Rough figures, taken from calculations and perturbed at random

compound & symmetry & system & method & remark & result \\
\hline
alpha-quartz SiO$_{2}$ & P3$_{2}$21, #154 & F$_\text{i}$-Sn$_\text{Si}$ & approximate DFT-HSE06 & Sn_Si–F_i can rearrange into a lower defect & transition level above valence band (0/-1) 2.04 eV \\
wurtzite AlN & - & Va$_\text{N}$-S$_\text{N}$ & approximate DFT-HSE06 & S_N–v_N(+4) may not be converged & transition level above valence band (+4/+3) 0.78 eV \\